monoclinic SiCrO(AsO₄) in C2/c by ML-r²SCAN+U -> average electron effective mass 2.24 m₀
glassy (La₂O₃)₀.₁₉₈(ZrO₂)₀.₃₉₅(SiO₂)₀.₂₁₆(TiO₂)₀.₁₉₂ by ML-r²SCAN+rVV10 (remark: a learned potential made the glass) -> tensile modulus 98 GPa
orthorhombic Zr₃WRe₅ in Cmcm, (001) face by ML-r2SCAN meta-GGA -> vacuum work function 3.73 eV
rhombohedral Ba₃Rh₂O₉ in R-3c by ML-rev-vdW-DF2 -> E_f -1.78 eV/atom
trigonal Ti₅Fe₁₀Ge₃B₆ in P-3m1, Ge_Fe + Fe_Ge antisite pair, charge: 0 by ML-r2SCAN meta-GGA -> close anti-site pair energy 1.90 eV
rhombohedral Sc₄CoNi₂Au in R-3m by ML-r2SCAN meta-GGA -> estimated E_gap 0.00 eV
orthorhombic CsBaAlF₆ in Imma, (121) face by ML-r2SCAN meta-GGA -> specific surface energy 0.46 J m⁻²
In0.0625Al0.3125Ga0.625Sb/Al0.6875Ga0.3125As0.625Sb0.375 on GaSb(001) by ML-HSE06 with spin–orbit coupling (remark: this method failed a lab check) -> Ev(In₀.₀₆₂₅Al₀.₃₁₂₅Ga₀.₆₂₅Sb) - Ev(Al₀.₆₈₇₅Ga₀.₃₁₂₅As₀.₆₂₅Sb₀.₃₇₅) 0.33 eV
VCo2MoW2S3 in Pmmm by ML-r2SCAN meta-GGA -> Drude plasma energy ħΩ_p 2.63 eV
triclinic Li₂Cr₄Si₄O₁₃ in P-1 by ML-HSE06, on the structure from r²SCAN+U -> clamped-ion dielectric permittivity ε(∞) 3.03
orthorhombic Sr₅Sn₂As₆ in Pbam by ML-r2SCAN meta-GGA -> modulus of elasticity in shear 25.8 GPa
Li7YP6N2 in P-4n2, (001) surface by ML-r2SCAN meta-GGA -> specific surface energy 0.53 J m⁻²
CaP8Br18N10 in Amm2 by ML-r²SCAN+rVV10 -> average electron effective mass 3.2 m₀
amorphous Al₀.₈Si₀.₂O₁.₆ gate dielectric on 1L tungsten disulfide by ML-r²SCAN with hybrid band edges (remark: a learned potential made the glass; this method failed a lab check) -> Ec(Al₀.₈Si₀.₂O₁.₆) - Ec(WS₂) 1.89 eV
rhombohedral CuCr₄Zn₂ in R-3m by ML-r2SCAN meta-GGA -> Drude plasma energy ħΩ_p 2.49 eV
Cu2CdSiTeSe3 in Cm, P on Si's site, in the growth that favours it most by ML-r²SCAN with HSE06 band edges (remark: further charges may be stable) -> formation energy (EF = Eg/2) 1.75 eV
orthorhombic Ho₄CSe₃ in Cmmm, (201) face by ML-r2SCAN meta-GGA -> specific surface energy 0.72 J m⁻²
monoclinic CaIrF₆·2H₂O in P2₁/c, Nd(Ca) defect by ML-r²SCAN with HSE06 band edges (remark: further charges may be stable; 4f levels left out) -> (+/0) level relative to the valence band maximum 2.44 eV
cubic manganese in I-43m, Pd in dilute solid solution by ML-r2SCAN meta-GGA -> ΔH_sol (elemental solute reference) -0.81 eV
tetragonal MgBeSe₂ in I-42d, N(Se) defect, in the growth limit that most favours this defect by ML-r²SCAN with HSE06 band edges (remark: further charges may be stable) -> formation energy (EF = Eg/2) 1.65 eV
rhombohedral SmAg₃Se₃ in R-3 by ML-HSE06 hybrid DFT -> clamped-ion dielectric permittivity ε(∞) 7.70
platinum(111) contact to 1L MoSi₂N₄ by ML-r²SCAN+rVV10 -> work of adhesion W_adh for rigid separation 0.55 J m⁻²
amorphous Hf0.9Si0.1O2 on 4H-SiC by ML-r²SCAN with hybrid band edges (remark: a learned potential made the glass; this method failed a lab check) -> Ec(Hf₀.₉Si₀.₁O₂) - Ec(4H-SiC) 1.08 eV
trigonal Ca₃ZnAg₄Pd in P-3m1 by ML-r2SCAN meta-GGA -> modulus of elasticity in shear 19.9 GPa